These calculated values have been blurred a little, so none is exact.

Density functional theory with approximate HSE06 with spin–orbit coupling puts the conduction band offset of the second layer with respect to the first layer for Si/Ge$_{0.6875}$Si$_{0.3125}$ (substrate: Si$_{0.84375}$Ge$_{0.15625}$(001)) at about 0.45 eV.
When Al$_{0.6875}$In$_{0.3125}$As/Al$_{0.875}$In$_{0.125}$As (substrate: GaAs$_{0.75}$Sb$_{0.25}$(001)) is treated with approximate HSE06 with spin–orbit coupling, the conduction band offset of the second layer with respect to the first layer is 0.0 eV.
[approximate HSE06 with spin–orbit coupling] The conduction band offset of the second layer with respect to the first layer for ZnTe$_{0.8125}$S$_{0.1875}$/AlSb$_{0.4375}$As$_{0.5625}$ (substrate: InP(110)) (remark: this method failed a lab check: barrier for electrons) is about -0.42 eV.
Modelling Zn$_{0.125}$Mg$_{0.875}$S$_{0.25}$Te$_{0.75}$/Zn$_{0.5}$Mg$_{0.5}$Se$_{0.125}$Te$_{0.875}$ (substrate: CdSe(110)) with approximate HSE06 with spin–orbit coupling, one finds that the conduction band offset of the second layer with respect to the first layer is 0.26 eV.
For AlSb$_{0.5625}$As$_{0.4375}$/GaSb$_{0.75}$P$_{0.25}$ (substrate: InP(001)), the conduction band offset of the second layer with respect to the first layer at the approximate HSE06 with spin–orbit coupling level of theory is about -0.08 eV.
For Ge/Ge$_{0.75}$Si$_{0.25}$ (substrate: Si$_{0.125}$Ge$_{0.875}$(001)), the conduction band offset of the second layer with respect to the first layer at the approximate HSE06 with spin–orbit coupling level of theory is about 0.09 eV.
At the approximate HSE06 with spin–orbit coupling level, the conduction band offset of the second layer with respect to the first layer for Cd$_{0.3125}$Mg$_{0.6875}$S$_{0.9375}$Se$_{0.0625}$/ZnSe$_{0.75}$S$_{0.25}$ (substrate: GaAs(110)) is about -0.2 eV.
We report the approximate HSE06 with spin–orbit coupling conduction band offset of the second layer with respect to the first layer for Mg$_{0.25}$Zn$_{0.75}$Se/ZnS$_{0.375}$Se$_{0.375}$Te$_{0.25}$ (substrate: GaAs(001)) as 0.0 eV.
Using approximate HSE06 with spin–orbit coupling, we find that the conduction band offset of the second layer with respect to the first layer for MgSe/In$_{0.25}$Al$_{0.75}$P$_{0.5}$Sb$_{0.5}$ (substrate: InP(110)) (remark: this method failed a lab check: barrier for electrons) is about -0.4 eV.
If approximate HSE06 with spin–orbit coupling is used for Ga$_{0.1875}$In$_{0.8125}$As/InP (substrate: InP(001)), the resulting conduction band offset of the second layer with respect to the first layer is about 0.56 eV.
Note on β-Al$_{0.5}$In$_{0.25}$Ga$_{1.25}$O$_{3}$/β-Al$_{1.25}$In$_{0.25}$Ga$_{0.5}$O$_{3}$ (substrate: β-Al$_{0.5}$In$_{0.25}$Ga$_{1.25}$O$_{3}$(010)): conduction band offset of the second layer with respect to the first layer with approximate dielectric-dependent hybrid with spin–orbit coupling is about 0.63 eV.
In the case of AlAs/GaAs (substrate: GaAs(110)), the conduction band offset of the second layer with respect to the first layer from approximate HSE06 with spin–orbit coupling is -0.2 eV.
Approximate HSE06 with spin–orbit coupling predicts the conduction band offset of the second layer with respect to the first layer for GaAs/Al$_{0.75}$Ga$_{0.25}$As$_{0.75}$P$_{0.25}$ (substrate: GaAs(001)) to be 0.3 eV.
Question: For InSb/In$_{0.9375}$Ga$_{0.0625}$As$_{0.125}$Sb$_{0.875}$ (substrate: InAs$_{0.125}$Sb$_{0.875}$(001)) (remark: a layer has next to no gap), what is the conduction band offset of the second layer with respect to the first layer in approximate HSE06 with spin–orbit coupling? Answer: -0.7 eV.
